Estimates, from a fitted model

Columns: ML-estimated thermal conductivity [W/(m K)]; ML-estimated Young's modulus [GPa]; ML-estimated volume per atom [Å³]; ML-estimated enthalpy of formation from the elements [eV/at.]; ML-estimated Debye temperature [K]
CdNaS: 1.5 46 22.7 -0.85 247
Os2Sr3O7: 5.8 160 13.34 -2.23 380
HfSbIr: 7.5 200 20.3 -1.02 274
FeZrSb: 9 160 18.64 -0.59 328
Mn2.88Ho0.12GaC: 5.6 180 12.17 -0.21 431
Cu3NbS3.5Se0.5: 2.8 65 20.4 -0.70 288
Ag2YEuF8: 1.7 72 14.05 -3.27 281
BiKCl4: 0.55 19 29.6 -1.45 153